Machine-learning estimates, not calculations

compound; symmetry; system; theory; remark; result
3C-SiC; -; interstitial F next to interstitial K; ML-estimated HSE06; shallow levels aren't counted; transition level above valence band (+2/0) 0.42 eV
HfO2; Pca21; Mo_Hf-H_i complex; ML-predicted HSE06; shallow levels aren't counted; transition level for +3/+2 relative to the VBM 2.63 eV